Compound & Symmetry & Theory & E_f [eV per atom] \\
\hline
Ga5 H1 O8 & #186 & ML-r2SCAN & -2.0 \\
As2 Na3 Sc3 Se9 & #2 & ML-r2SCAN & -1.3 \\
Au1 In2 Te1 & #31 & ML-r2SCAN+rVV10 & -0.3 \\
Co3 Ga6 Ni3 Sr6 Zn2 & #160 & ML-r2SCAN+rVV10 & -0.3 \\